1. LaCu₃In₂ (Cmmm): ML-DFT (r2SCAN) interband ε2 (0.5 eV) 50
2. V₆Ru₅Pt (Immm): ML-DFT (r2SCAN) interband ε2 (0.5 eV) 92
3. BaSr₅Ag (P2₁/m): ML-DFT (r2SCAN) interband ε2 (0.5 eV) 63
4. YZrNi6 (P4/mmm): ML-DFT (r2SCAN) interband ε2 (0.5 eV) 9
5. TaRu₂Ba₄ (P3m1): ML-r2SCAN+rVV10 interband ε2 (0.5 eV) 34
6. ScMgRhPd (R3m): ML-DFT (r2SCAN) interband ε2 (0.5 eV) 88
7. HfRh₃Al₄ (Cm): ML-DFT (r2SCAN) interband ε2 (0.5 eV) 52
8. BaPd₂BiCa (P4/nmm): ML-r2SCAN+rVV10 interband ε2 (0.5 eV) 30
9. YSTl (P6̄2m): ML-DFT (r2SCAN) interband ε2 (0.5 eV) 11
10. Zr₂TiZnCrCN (P4/mmm): ML-DFT (r2SCAN) interband ε2 (0.5 eV) 31
11. Sc4IrAl12 (Im-3m): ML-DFT (r2SCAN) interband ε2 (0.5 eV) 73
12. Hf2Mo2Ir3N2 (Cmcm): ML-DFT (r2SCAN) interband ε2 (0.5 eV) 51
13. Ca₂Pt₄GaGe₃ (P4̄m2): ML-DFT (r2SCAN) interband ε2 (0.5 eV) 83
14. VIn₅ (Cmmm): ML-DFT (r2SCAN) interband ε2 (0.5 eV) 82
15. Y₆Tl₅Cu₃RhAu₂ (R3̄): ML-DFT (r2SCAN) interband ε2 (0.5 eV) 64
16. Bi3N2O (P-3m1): ML-DFT (r2SCAN) interband ε2 (0.5 eV) 18
17. CaSr₃Ru (Pmmm): ML-DFT (r2SCAN) interband ε2 (0.5 eV) 48
18. Ca₂LaSnN (P4/mmm): ML-DFT (r2SCAN) interband ε2 (0.5 eV) 12
19. Ta2RuZn (P4/mmm): ML-DFT (r2SCAN) interband ε2 (0.5 eV) 52
20. HfZn8Ga2 (C2/m): ML-DFT (r2SCAN) interband ε2 (0.5 eV) 81
21. In₄SnC₂As (P6̄m2): ML-DFT (r2SCAN) interband ε2 (0.5 eV) 18
22. YPdAg₂Ge (Imm2): ML-DFT (r2SCAN) interband ε2 (0.5 eV) 55
23. SnPdCuIn (F4̄3m): ML-DFT (r2SCAN) interband ε2 (0.5 eV) 34
24. Ti₂V₃Ga₂ (R3̄m): ML-DFT (r2SCAN) interband ε2 (0.5 eV) 47
25. Ni4CuAl5 (P4/mmm): ML-DFT (r2SCAN) interband ε2 (0.5 eV) 31
26. BaCaGa₄Cu₂ (C2/m): ML-DFT (r2SCAN) interband ε2 (0.5 eV) 50
27. SrTe₂PdGe (P4/nmm): ML-DFT (r2SCAN) interband ε2 (0.5 eV) 28
28. GaYS (P4/nmm): ML-DFT (r2SCAN) interband ε2 (0.5 eV) 9
29. CaMgZn₆Sn₄ (C2/m): ML-DFT (r2SCAN) interband ε2 (0.5 eV) 68
30. BaHf₆N₉ (P2/m): ML-DFT (r2SCAN) interband ε2 (0.5 eV) 9
31. Mg₃Zr₆Ti₂Pd₂ (R3̄m): ML-DFT (r2SCAN) interband ε2 (0.5 eV) 78
32. MgScFe₄Al₂ (R3̄m): ML-DFT (r2SCAN) interband ε2 (0.5 eV) 62